compound & space group & functional & electron DOS mass m$_{de}$ [m₀] \\
\hline
BaPdCl6 & C2/c & ML-r2SCAN+rVV10 & 2.9 \\
RbBaRhO3 & C2/m & ML-r2SCAN & 6.4 \\
Ba$_{4}$Te$_{3}$Se & Pmmm & ML-r2SCAN+rVV10 & 0.82 \\
Nb$_{3}$InO$_{9}$ & C2/c & ML-r2SCAN & 2.07 \\
V$_{3}$CrZn$_{2}$O$_{8}$ & Aem2 & ML-r2SCAN+U & 7.6 \\
Rb6U5O12(AsO4)4 & P-1 & ML-r2SCAN & 27 \\
CaRb$_{4}$Sb$_{2}$ & I$\bar{4}$ & ML-r2SCAN+rVV10 & 0.217 \\
C$_{16}$H$_{19}$PO$_{3}$S & P1 & ML-r2SCAN+rVV10 & 6.8 \\
C6H12Cl2GeSe2 & Cmc21 & ML-r2SCAN+rVV10 & 3.4 \\
CaLaCoNbO6 & Pc & ML-r2SCAN+U & 7.0 \\
NaGeHPbS$_{3}$ & Aem2 & ML-r2SCAN+rVV10 & 0.95 \\
C$_{10}$H$_{9}$PO$_{6}$Zn & P$\bar{1}$ & ML-r2SCAN+rVV10 & 7.6 \\
Ca$_{12}$AsPBr$_{6}$N$_{4}$ & C2/m & ML-r2SCAN+rVV10 & 0.96 \\
silver bichromate (Ag$_{2}$Cr$_{2}$O$_{7}$) & P$\bar{1}$ & ML-r2SCAN & 7.6 \\
LiGe$_{3}$SbTe$_{5}$ & R3m & ML-r2SCAN+rVV10 & 0.70 \\
K6MgF8 & R-3 & ML-r2SCAN & 0.58 \\
Ca4Th3PuN8 & R-3m & ML-r2SCAN & 6.9 \\
Mg$_{5}$Sb$_{4}$O$_{15}$ & P1 & ML-r2SCAN & 0.37 \\
Ag$_{12}$Al$_{5}$B$_{15}$H$_{8}$O$_{40}$ & P$\bar{1}$ & ML-r2SCAN & 0.76 \\
C4H11GaN2S2 & P21/c & ML-r2SCAN+rVV10 & 3.5 \\
C8H8BaNO9 & P-1 & ML-r2SCAN+rVV10 & 8.9 \\
KSn3Bi2S6Cl3 & P-4 & ML-r2SCAN+rVV10 & 1.09 \\
Ba$_{2}$Te$_{2}$SbP & P$\bar{6}$m2 & ML-r2SCAN+rVV10 & 0.61 \\
CoTlLi$_{2}$Se$_{4}$ & I$\bar{4}$2m & ML-r2SCAN+U & 1.84 \\